These calculated values have been blurred a little, so none is exact.

Approximate r²SCAN+rVV10 with HSE06 band edges | Sb2Te3 on ZrSe3 (remark: this method failed a lab check: barrier for holes) | VBO (ZrSe<sub>3</sub> − Sb<sub>2</sub>Te<sub>3</sub>) | -0.48 eV
Property: E<sub>c</sub> − E<sub>F</sub> at the interface; system: HfSiS (001) (P4/nmm) on CdSe (10-10) (P6<sub>3</sub>mc) (remark: this method failed a lab check: a barrier's change between two metals on one substrate); approximate r²SCAN+rVV10 with HSE06 band edges value: about 0.20 eV.
At the approximate r²SCAN (VASP, relaxed) level, the energy of segregation from the bulk for S for Ge in the film (site 9, with 6 Ti and 2 Ge as neighbours) at a contact of amorphous Ti0.50Ge0.50 on Ge, sample 2 is -2.3 eV.
Here the ΔΦ<sub>Bn</sub> for substitutional C on Si site 4 (3 Ti and 3 Si neighbors) in layer 2 of the a-Ti<sub>0.50</sub>Si<sub>0.50</sub>/Si interface (sample 14) is given by approximate HSE06 + spin-orbit coupling as about 0.14 eV.
The VBO (BiClTe − PbBi<sub>2</sub>Te<sub>4</sub>) that approximate r²SCAN+rVV10 with HSE06 band edges assigns to a PbBi<sub>2</sub>Te<sub>4</sub>/BiClTe van der Waals heterostructure (remark: this method failed a lab check: barrier for holes) is about -0.48 eV.
Checked the approximate r2SCAN meta-GGA dopant energy on the Ga sublattice deep inside Al<sub>0.25</sub>Ga<sub>0.75</sub>As, relative to the primary interface site for Be substituting for Al or Ga at the Al<sub>0.25</sub>Ga<sub>0.75</sub>As/GaAs(001) interface (1.56×10¹⁴/cm²) and got 0.07 eV.
In the approximate HSE06 hybrid DFT description of the Si<sub>As</sub>-H<sub>i</sub> associate in cubic boron arsenide, the metastable (-/2-) double acceptor level above the valence band is about 2.1 eV.
The approximate r2SCAN meta-GGA result for the E<sub>m</sub> (3D) of Ta<sub>i</sub> migration in zinc-blende boron nitride (F-43m, 2+ charge state, unpaired electrons: 1) is 2.19 eV.
For Li as an interstitial at the interface of Ge on Si(001) (1.69×10¹⁴ per cm²), the segregation energy from bulk Si expected from approximate HSE06 hybrid DFT is about 0.07 eV.
For Na<sub>i</sub> migration in bulk 2H-tungsten disulphide (P6<sub>3</sub>/mmc, 1+ charge state) (remark: r2SCAN's barrier changed by -0.16 eV from the smaller supercell to the larger, so it may not be converged in the cell's size), we find the approximate r2SCAN meta-GGA migration energy for two-dimensional diffusion in the (0 0 1) plane to be 0.90 eV.
For the migration energy for two-dimensional diffusion in the (0 0 1) plane of Ni<sub>i</sub> migration in wurtzite aluminum nitride (P6<sub>3</sub>mc, 2+ charge state, unpaired electrons: 2), approximate r2SCAN meta-GGA yields about 2.1 eV.
